{"formula": "rhombohedral Al2O3(01-12) on a tetragonal K2PdCl4(001) substrate", "xc": "ML-r²SCAN+rVV10 with HSE06 band edges", "valence offset (film less substrate) [eV]": -0.6}
{"formula": "rhombohedral AgScO2(11-20) on a tetragonal GeO2(100) substrate", "xc": "ML-r²SCAN+rVV10 with HSE06 band edges", "valence offset (film less substrate) [eV]": 2.2}
{"formula": "orthorhombic RuP2(010) on a SiO2(001) [P4_12_12] substrate", "xc": "ML-r²SCAN+rVV10 with HSE06 band edges", "valence offset (film less substrate) [eV]": 3.2}
{"formula": "monoclinic Ca3WO6(10-1) on a tetragonal SnO2(110) substrate, lattice match 2", "xc": "ML-r²SCAN+rVV10 with HSE06 band edges", "valence offset (film less substrate) [eV]": -0.1}